Estimated by a model fitted to DFT

estimated HSE06 predicts that Li on Hf's site next to Y on Hf's site in HfO2 (Pca21) (remark: shallow levels aren't counted) has a (-1/-2) double acceptor level above the valence band of 1.44 eV.
ML-HSE06 gives a Pd-on-C substitution adjacent to a N-on-C substitution (Pd_C–N_C) in 4H-SiC (P6₃mc, #186) (remark: shallow levels aren't counted) a (+1/0) donor level above the valence band of 1.56 eV.
surrogate HSE06 predicts that a Cl-on-O substitution adjacent to a Cl-on-O substitution (Cl_O–Cl_O) in rocksalt MgO (remark: shallow levels aren't counted) has a (+2/+1) double donor level above the valence band of 6.22 eV.
ML-estimated HSE06 gives Ca on Zr's site next to W on Hf's site in HfZrO4 (Pc) (an ordered alloy) (remark: shallow levels aren't counted) a (0/-1) acceptor level above the valence band of 3.42 eV.
surrogate HSE06 gives a Ni-on-In substitution adjacent to a Li-on-In substitution (Ni_In–Li_In) in bixbyite In₂O₃ (remark: shallow levels aren't counted) a (-1/-2) double acceptor level above the valence band of 1.81 eV.
estimated HSE06 gives a Co interstitial adjacent to a C interstitial (Coᵢ–Cᵢ) in zincblende SiGe (an ordered alloy) (remark: shallow levels aren't counted) a (0/-1) acceptor level above the valence band of 0.65 eV.
estimated HSE06 gives Te on Si's site next to interstitial Cu in diamond cubic Si (Fd-3m) (remark: shallow levels aren't counted) a (+2/+1) double donor level above the valence band of 0.32 eV.
ML-HSE06 gives a N-on-O substitution adjacent to a Ga-on-Zr substitution (N_O–Ga_Zr) in zircon (ZrSiO₄) (remark: shallow levels aren't counted) a (0/-1) acceptor level above the valence band of 2.15 eV.
ML-predicted HSE06 predicts that Ga on O's site next to interstitial Cu in wurtzite ZnO (P63mc) (remark: shallow levels aren't counted) has a (+2/0) transition level above the valence band of 1.33 eV.
ML-estimated HSE06 predicts that a Na-on-Ga substitution adjacent to an Al-on-Zn substitution (Na_Ga–Al_Zn) in InGaZnO₄ (P2/m, #10) (an ordered alloy) (remark: shallow levels aren't counted) has a (+1/0) donor level above the valence band of 0.4 eV.
surrogate HSE06 gives a missing N atom adjacent to an I-on-N substitution (v_N–I_N) in β-Si₃N₄ (remark: shallow levels aren't counted) a (+3/+1) transition level above the valence band of 1.39 eV.
surrogate HSE06 predicts that a Ni interstitial adjacent to a Mg-on-Ga substitution (Niᵢ–Mg_Ga) in zincblende GaAs (F4̄3m, #216) (remark: shallow levels aren't counted) has a (0/-1) acceptor level above the valence band of 0.55 eV.
ML-HSE06 gives C on Ti's site next to F on O's site in rutile TiO2 (P42/mnm) (remark: shallow levels aren't counted) a (+1/0) donor level above the valence band of 3.04 eV.
ML-estimated HSE06 predicts that a missing Al atom adjacent to a Mo-on-Al substitution (v_Al–Mo_Al) in 2H-AlN (remark: shallow levels aren't counted) has a (+3/+2) triple donor level above the valence band of 0.04 eV.
ML-estimated HSE06 predicts that a Na interstitial adjacent to a La-on-Cu substitution (Naᵢ–La_Cu) in Cu₂O (Pn3̄m, #224) (remark: shallow levels aren't counted) has a (+2/+1) double donor level above the valence band of 0.95 eV.
ML-estimated HSE06 predicts that a Hf-on-Ga substitution adjacent to a C-on-Ga substitution (Hf_Ga–C_Ga) in wurtzite GaN (remark: shallow levels aren't counted) has a (+2/+1) double donor level above the valence band of 2.68 eV.
ML-HSE06 predicts that a P-on-Te substitution adjacent to a N-on-Te substitution (P_Te–N_Te) in zincblende CdTe (remark: shallow levels aren't counted) has a (0/-2) transition level above the valence band of 0.52 eV.
ML-predicted HSE06 predicts that a F interstitial adjacent to a Ga-on-Sc substitution (Fᵢ–Ga_Sc) in cubic Sc₂O₃ (Ia3̄, #206) (remark: shallow levels aren't counted) has a (0/-1) acceptor level above the valence band of 1.38 eV.
surrogate HSE06 gives a Fe interstitial adjacent to an In-on-La substitution (Feᵢ–In_La) in hexagonal La₂O₃ (P3̄m1, #164) (remark: shallow levels aren't counted) a (0/-2) transition level above the valence band of 4.63 eV.
estimated HSE06 gives a Li-on-Al substitution adjacent to a Be-on-Al substitution (Li_Al–Be_Al) in alpha-Al₂O₃ (remark: shallow levels aren't counted) a (-1/-2) double acceptor level above the valence band of 1.83 eV.
ML-predicted HSE06 predicts that Zn on B's site next to a vacancy of B in h-BN (P63/mmc) (remark: shallow levels aren't counted) has a (+1/0) donor level above the valence band of 0.57 eV.
ML-predicted HSE06 predicts that an O interstitial adjacent to a Cu interstitial (Oᵢ–Cuᵢ) in β-Ga₂O₃ (C2/m, #12) (remark: shallow levels aren't counted) has a (+2/+1) double donor level above the valence band of 1.83 eV.
estimated HSE06 gives a Mo-on-Hf substitution adjacent to a B-on-Hf substitution (Mo_Hf–B_Hf) in zircon-type HfSiO₄ (remark: shallow levels aren't counted) a (+2/+1) double donor level above the valence band of 0.34 eV.
ML-HSE06 predicts that a missing S atom adjacent to an As-on-Mo substitution (v_S–As_Mo) in 2H-MoS₂ (remark: shallow levels aren't counted) has a (-1/-2) double acceptor level above the valence band of 1.43 eV.
ML-estimated HSE06 predicts that Al on Y's site next to Mn on Y's site in bixbyite Y2O3 (remark: shallow levels aren't counted) has a (+1/0) donor level above the valence band of 1.8 eV.
ML-HSE06 predicts that a C interstitial adjacent to a B-on-Si substitution (Cᵢ–B_Si) in alpha-quartz SiO₂ (remark: shallow levels aren't counted) has a (+1/0) donor level above the valence band of 4.04 eV.
estimated HSE06 gives a P-on-O substitution adjacent to a Ge-on-Sn substitution (P_O–Ge_Sn) in tetragonal rutile SnO₂ (remark: shallow levels aren't counted) a (0/-1) acceptor level above the valence band of 2.5 eV.
ML-predicted HSE06 gives As on Ga's site next to Ti on Ga's site in zinc-blende GaSb (F-43m) (remark: shallow levels aren't counted) a (+2/+1) double donor level above the valence band of 0.13 eV.
surrogate HSE06 predicts that C on O's site next to S on O's site in rutile GeO2 (P42/mnm) (remark: shallow levels aren't counted) has a (+2/+1) double donor level above the valence band of 1.98 eV.
ML-HSE06 gives a P-on-La substitution adjacent to a Na-on-Al substitution (P_La–Na_Al) in rhombohedral perovskite LaAlO₃ (remark: shallow levels aren't counted) a (+3/+2) triple donor level above the valence band of 0.17 eV.